Estimates, from a fitted model

compound | ML-estimated lattice constant a [Å]
LuN$_2$ (Fm-3m, No. 225) is 4.415
V$_2$Sm$_2$O$_7$ (Fd-3m, No. 227) is 10.20
Se$_3$Sc (Fm-3m, No. 225) is 6.040
P63/mmc Ta2V2.05Rh1.95 is 4.200
Hg$_2$Mg$_2$SeF$_6$ (Fd-3m, No. 227) is 10.20
Ge$_{3.6072}$Ru$_{0.4008}$P$_{2.92}$ (R-3m, No. 166) is 7.60
Mg$_3$Sr (Fm-3m, No. 225) is 9.18
W$_2$Pb$_3$MoZn$_3$O$_{14}$ (P321, No. 150) is 8.11
Fd-3m Ca2Nb0.05Ta1.95O6F is 10.05
CuV$_2$Se$_4$ (Fd-3m, No. 227) is 10.81
Fd-3m TaH4Ru2 is 6.106
Li$_2$TiHO$_2$ (Fm-3m, No. 225) is 5.049
Er$_{0.33}$Gd$_{0.67}$VO$_4$ (I4$_1$/amd, No. 141) is 7.18
Pm-3n BaSn3O4 is 7.39
I41/a EuMg3GeN4 is 7.59
Y$_2$Hf (Fd-3m, No. 227) is 5.553